compound  space group  system  functional  remark  result
WSe2  R3m  In on W's site  ML-HSE  further charges may be stable  E(+1/0) - E_VBM 0.10 eV
amorphous La42N15Mo39H4 at 2.925 g/cm³  -  -  ML-r2SCAN+rVV10  a learned potential made the glass  formation energy E_f -0.07 eV per atom
NaBr(100) deposited on SrCaSn(001)  -  -  ML-r2SCAN+rVV10  this method failed a lab check  ideal work of separation 0.44 J/m²
AlSb(001) covered by Ti3Ga  -  -  ML-r²SCAN  -  interface energy per unit area 0.68 J/m²
O-terminated diamond(001) covered by V3Ir  -  -  ML-r²SCAN  -  interface energy per unit area -3.14 J/m²
film of YTaO4(001) on SnWO4(010)  -  -  ML-r2SCAN+rVV10 with HSE06 band edges  -  valence band lineup (YTaO4 measured from SnWO4) -2.91 eV
Ba0.5Pb0.5Ti0.75Ge0.25O3/BaxPb1−xTiO3 (x = 0.5) on TlBO3(001)  -  -  an ML model of a dielectric-dependent hybrid + spin-orbit coupling  this method failed a lab check  valence band lineup (Ba0.5Pb0.5Ti0.75Ge0.25O3 measured from Ba0.5Pb0.5TiO3) -0.15 eV
NiV2O4  I4_1/a  Ni vacancy diffusion, ion charge: 2, path: the easiest  ML-r2SCAN+U on a learned potential's paths  -  migration barrier 0.67 eV
amorphous Si54La27Ti12Sc7 oxide  -  -  ML-r²SCAN  a learned potential made the glass  estimated band gap including tail states 3.56 eV
amorphous Al2O3-SiO2-SrO (29.5 mol% SiO2 and 15.5 mol% SrO, balance Al2O3)  -  -  ML-r2SCAN with HSE06's shift  a learned potential made the glass; this method failed a lab check  estimated optical band gap (Tauc) 5.81 eV
CsRbKAuPb3Sn  P21/m  Rb on Au's site  ML-HSE  further charges may be stable  E(0/-1) - E_VBM 0.88 eV
R-3c Zr3O(0001) on P-4m2 Ga2AsP(100) [zincblende (110)]  -  -  ML-r2SCAN+rVV10 with HSE06 band edges  this method failed a lab check  electron injection barrier 0.87 eV
amorphous Y0.81Na0.19O1.31  -  -  ML-r²SCAN  a learned potential made the glass  dielectric constant κ (static) 16.4
ZrMo2(110) deposited on PbTe(100)  -  -  ML-r2SCAN+rVV10  this method failed a lab check  ideal work of separation 2.45 J/m²
BiGeTe3  P-31m  -  ML-r2SCAN+rVV10  -  ε(0) 28.7
CsMgTaO4  I-4  antisite Ta on the Mg sublattice, growth conditions most conducive to defect formation  ML-r2SCAN with HSE06 band edges  further charges may be stable  ΔH_f (E_F = E_VBM + E_g/2) -0.23 eV
Ba3Ge4P6  P21/m  -  ML-r2SCAN+rVV10  -  shear modulus μ 30.7 GPa
Mg6ZrO8  Fm-3m  Mg vacancy diffusion, ion charge: 2, path: the easiest  ML-r2SCAN on a learned potential's paths  -  migration barrier 1.04 eV
HgZnSeS  I212121  interstitial Zn  ML-r2SCAN+rVV10 with HSE06 band edges  further charges may be stable  E(+1/0) - E_VBM 1.24 eV
Al2BaO4  Ama2  -  ML-HSE  -  estimated electronic band gap 5.78 eV
Mg2Zn4Ga9Ag12  P1  -  ML-r²SCAN  -  electrical resistivity at 300 K 17.6 micro-ohm cm
Ba2MgPt3P4  P-4m2  -  ML-r²SCAN  -  formation energy per atom -0.99 eV per atom
Ti4AlGe7  I-4m2  -  ML-r2SCAN, quasi-harmonic to first order  -  r²SCAN orientation-averaged coefficient of linear thermal expansion at 300 K 11.2 10⁻⁶/K
Al3Sc(111) on rutile-type MgF2(100)  -  -  ML-r2SCAN+rVV10  this method failed a lab check  ideal work of separation 0.38 J/m²